1. rhombohedral CuGeAsS (R3m), W substituting for As: ML-HSE (remark: further charges may be stable) ε(0/-) − Ev 0.37 eV